Surrogate-model predictions:

La5H11Cl2O3V (P-1, No. 2) by ML-r²SCAN+rVV10 => minimum lattice thermal conductivity 0.98 W/(m K)